{"compound": "triclinic BaAuGa2Sn", "space_group": "P-1", "method": "ML-r2SCAN meta-GGA", "cohesive energy with spin-orbit coupling [eV/atom]": 3.40}
{"compound": "orthorhombic Y6IrAg5", "space_group": "Immm", "method": "ML-r2SCAN meta-GGA", "states at Fermi level with spin-orbit coupling [per eV per atom]": 0.632}
{"compound": "hexagonal MgIn2Ga6", "space_group": "P6/mmm", "method": "ML-r2SCAN meta-GGA", "hydrostatic bulk modulus [GPa]": 52}
{"compound": "ZrGa2/AlGaN2(0001) metal-semiconductor junction", "method": "ML-r2SCAN with HSE06 band edges", "remark": "this method failed a lab check", "hole barrier [eV]": 2.75}
{"compound": "trigonal Ba3Ti2NbO9", "space_group": "P-3m1", "method": "ML-r2SCAN+U", "rms Fermi velocity [×10⁵ m/s]": 3.94}
{"compound": "monoclinic La4SbAs2P", "space_group": "P2/m", "method": "ML-r2SCAN+rVV10", "reflectance (633 nm) [%]": 32.7}
{"compound": "tetragonal MnGa4Fe3Pt4", "space_group": "P-4m2", "method": "ML-r2SCAN meta-GGA", "reflectance (550 nm) [%]": 53.5}
{"compound": "trigonal MgAsOs", "space_group": "P3m1", "method": "ML-r2SCAN+rVV10", "vibrational free energy (298 K) [meV/atom]": -14}